formula, space group, case, functional, remark, result
TiIr deposited on β-Ga2O3 (-201), -, -, ML-r2SCAN with HSE06 band edges, this method failed a lab check, electron injection barrier -0.13 eV
OsPd3Si4(321) slab, No. 229, -, ML-r2SCAN meta-GGA, -, surface energy γ 0.71 J/m2
AlGaHf2(210) slab, No. 123, -, ML-r2SCAN meta-GGA, -, surface energy γ 1.84 J/m2
"crystalline NbZr/a-Al2O3 interface, with 4.5 interfacial O atoms per nm²", -, -, ML-r2SCAN meta-GGA, a learned potential made the glass, unrelaxed work of separation 2.63 J/m2
Si0.34375Ge0.65625/Si0.875Ge0.125 on GaAs(110), -, -, ML-HSE06 + SOC, this method failed a lab check, conduction band step from Si0.34375Ge0.65625 to Si0.875Ge0.125 -0.33 eV
a-(SiO2)0.684(La2O3)0.217(Al2O3)0.099, -, -, an ML model of a learned potential, -, dens. 3.83 g/cc
CaLa2LuPtN2, Cmc21, -, ML-DFT (PBEsol), -, rigidity modulus 36.1 GPa
IrAgTe4(10-1) slab, No. 10, -, ML-r2SCAN meta-GGA, -, surface energy γ 0.38 J/m2
"orthorhombic FeSe2 (101)/trigonal SiO2 (10-10) interface, fit 2", -, -, ML-r2SCAN+rVV10 with HSE06 band edges, -, valence band step from SiO2 to FeSe2 3.48 eV
YRh on CdS(10-10), -, -, ML-r2SCAN with HSE06 band edges, this method failed a lab check, electron injection barrier -0.12 eV
Fe12V4Sb7O36, No. 161, -, ML-HSE06 hybrid DFT, -, ε_inf 5.07
tetragonal MoSi2 (001) deposited on cubic CaF2 (111), -, -, ML-r2SCAN+rVV10 with HSE06 band edges, this method failed a lab check, electron injection barrier 3.07 eV
C5H12N8O8, I-4, -, ML-r2SCAN meta-GGA, -, static dielectric constant κ 4.83
GdInO3 (gadolinium indate), No. 74, "(110) face, from the bulk band edges", ML-r2SCAN meta-GGA, -, IP 5.61 eV
Ga (elemental gallium), No. 139, dilute Ta impurity, ML-r2SCAN meta-GGA, -, heat of solution with respect to the pure elemental solute 0.20 eV
BiInTe3, P2/m, "Te migration by the vacancy mechanism, charge: -2, path: the easiest", ML-r2SCAN+rVV10 on a learned potential's paths, -, migration barrier 1.07 eV